These calculated values have been blurred a little, so none is exact

{"formula": "C", "sg": "Fd-3m", "case": "nearest-neighbor pair of a H atom at an interstitial site and a H interstitial", "xc": "approximate HSE06", "neutral binding energy [eV]": 2.91}
{"formula": "diamond cubic Si", "sg": "Fd-3m", "case": "zinc replacing a silicon atom beside a carbon atom occupying a silicon site", "xc": "approximate HSE06", "binding energy (attraction positive) for C_Si(0) + Zn_Si(0) → C_Si–Zn_Si(0) [eV]": 0.75}
{"formula": "wurtzite GaN", "sg": "P63mc", "case": "N monovacancy and the Mn-on-Ga substitution on neighbouring sites", "xc": "approximate HSE06", "binding energy for E_F pinned at the conduction band's bottom [eV]": 1.08}
{"formula": "wurtzite AlN", "case": "Sc_Al-N_i pair", "xc": "approximate HSE06", "binding energy (positive if they attract) (Fermi level at mid-gap) [eV]": 0.68}